Approximate values from a learned model for real and hypothetical materials.

Calculations on InP/AlAs1−xSbx (x = 0.3125) grown on ZnSe0.5Te0.5(001) with ML-HSE06 with spin–orbit coupling (remark: this method failed a lab check) yield a VBO (InP relative to AlAs0.6875Sb0.3125) of -0.35 eV.
Calculations on Al4Zn (I4/m) with ML-r²SCAN (remark: without LO-TO splitting) yield a highest Γ-point phonon frequency of 320 cm-1.
Calculations on B-terminated Mo2B(001) with a Cr(110) overlayer with ML-r2SCAN+rVV10 (remark: this method failed a lab check) yield an interface separation energy of 4.82 J/m².
With ML-r²SCAN, we obtain for a Ru3Ti2Ge(10-13) slab (P63/mmc) a surface energy per unit area of 2.07 J/m².
With ML-r2SCAN+rVV10 with HSE06 band edges, we obtain for cubic VN(100) on orthorhombic Sn2S3(001) (remark: this method failed a lab check) an electron injection barrier of 0.14 eV.
Calculations on As6Ge5(010) (Ibam) with an orthorhombic Cu3Ge(001) overlayer with ML-r2SCAN+rVV10 (remark: this method failed a lab check) yield a work of separation per unit area of 1.22 J/m².
With ML-HSE06 on a learned potential's paths, we obtain for phosphorus diffusion via vacancies in TbCsP4O12 (P21) (ion charge: 2, path: the easiest) a migration energy of 1.81 eV.
Calculations on amorphous As38Sb3Te50Se9 with an ML model of a learned potential yield a volumetric mass density of 5.30 g/cm3.
With ML-r2SCAN with HSE06 band edges, we obtain for a vacancy on the cesium sublattice (V_Cs) in Cs2Rb2CuH9Au2 (P-1) (growth conditions giving the lowest defect formation energy) (remark: further charges may be stable) a formation energy (E_F = E_g/2) of 1.17 eV.
Calculations on amorphous 67.5SiO2-19.2P2O5-13.2Y2O3 (mol%) with ML-r2SCAN with HSE06's shift (remark: a learned potential made the glass; this method failed a lab check) yield a predicted Tauc bandgap E_g of 6.95 eV.
With ML-HSE06 with spin–orbit coupling, we obtain for Cd0.375Mg0.625S0.9375Te0.0625/GaAs1−xPx (x = 0.375) grown on GaAs(110) (remark: this method failed a lab check) a CBO (GaAs0.625P0.375 relative to Cd0.375Mg0.625S0.9375Te0.0625) of 0.11 eV.
With ML-r2SCAN, quasi-harmonic to first order, we obtain for AlGe2P (Pmm2) a r2SCAN-calculated average linear thermal expansivity at room temperature of 4.9 ppm/K.
With ML-r²SCAN, we obtain for a neutral vacancy on the ruthenium sublattice (V_Ru) in SiGe2Ru3W3 (Ima2) (Ru-rich conditions) a ΔE_f of 1.33 eV.
Calculations on KPuS2O8 (P-1) with ML-HSE yield a high-frequency relative permittivity of 2.68.
With ML-r2SCAN+rVV10 with HSE06 band edges, we obtain for WSSe monolayer (S side down) supported on Ag(110) (remark: this method failed a lab check) an electron injection barrier of 0.29 eV.
With ML-r2SCAN+rVV10 with HSE06 band edges, we obtain for Pbcm PbO(100) on Pnnm OsP2(001) a VBO (PbO relative to OsP2) of -1.43 eV.
Calculations on cubic TaC(100) on tetragonal SrS2(100) with ML-r2SCAN+rVV10 with HSE06 band edges (remark: this method failed a lab check) yield an electron injection barrier of 1.33 eV.
With an ML model of the study of adsorption in HSE06+D4 (starting from r2SCAN's structures), we obtain for a Co2MnGe2(100) slab (Cmce) an E_ads of CO (HSE06+D4) of -1.87 eV.
Calculations on LaZn5 on Si(111), with segregated In with ML-r2SCAN with HSE06 band edges (remark: this method failed a lab check) yield an electron injection barrier of 0.50 eV.
Calculations on the (110) surface of Al2SnO5 (Pnnm) with ML-r²SCAN yield an ionization potential of 7.68 eV.
Calculations on the ZnS(110)/NbCrN interface with ML-r2SCAN with HSE06 band edges (remark: this method failed a lab check) yield an electron injection barrier of 1.22 eV.
With ML-r²SCAN, we obtain for GaPtIr2MnTa2Ge2 (P3m1) an E_f of -0.54 eV per atom.
With ML-r2SCAN+rVV10, we obtain for Si14H8B2O6U (P-1) an E_f of -0.85 eV per atom.
Calculations on amorphous Sn34S66 with ML-r2SCAN+rVV10 (remark: a learned potential made the glass) yield a volumetric mass density of 3.94 g/cm3.